Surrogate-model predictions

{"formula": "bixbyite Y2O3", "case": "Mo_Y-Nb_Y pair", "xc": "ML-estimated HSE06", "complex binding energy, Mo_Y(0) + Nb_Y(0) → Mo_Y–Nb_Y(0) [eV]": 0.5}